Rough figures, taken from calculations and perturbed at random

monoclinic aluminum oxide (Al2O3) [No. 12], diffusion of the N_O-V_O complex, θ-phase, singly negative | approximate HSE06 (remark: At the highest saddle the closed shell isn't the lowest electronic state) | migration barrier (along [0 1 0]): 4.71 eV